At the ML model of a dielectric-dependent hybrid+SOC level, the β-Al₀.₅In₀.₂₅Ga₁.₂₅O₃–β-AlGaO₃ heterointerface, coherently strained to (001)-oriented β-In₀.₂₅Ga₁.₇₅O₃ (remark: this method failed a lab check) shows a valence band step from β-AlGaO₃ to β-Al₀.₅In₀.₂₅Ga₁.₂₅O₃ of 0.15 eV.
According to an ML model of a dielectric-dependent hybrid+SOC, KTa0.75Nb0.25O3/BiInO3 on BaTi0.5Ge0.5O3(001) (remark: this method failed a lab check) has a valence band step from BiInO₃ to KTa₀.₇₅Nb₀.₂₅O₃ of -0.87 eV.
According to an ML model of a dielectric-dependent hybrid+SOC, the β-Al₀.₂₅Ga₁.₇₅O₃–β-Al₀.₇₅In₀.₅Ga₀.₇₅O₃ heterointerface, coherently strained to (−201)-oriented β-Al₀.₇₅Ga₁.₂₅O₃ (remark: this method failed a lab check) has a valence band step from β-Al₀.₇₅In₀.₅Ga₀.₇₅O₃ to β-Al₀.₂₅Ga₁.₇₅O₃ of -0.38 eV.
At the ML model of a dielectric-dependent hybrid+SOC level, AgNbO3/CaSn0.5Ge0.5O3 on KNbO3(001) (remark: this method failed a lab check) shows a valence band step from CaSn₀.₅Ge₀.₅O₃ to AgNbO₃ of 1.27 eV.